Calculated results with some random noise added

monoclinic HfO2 (P21/c), Nb on Hf's site next to interstitial O | approximate HSE06 | binding energy of the +2 complex -0.05 eV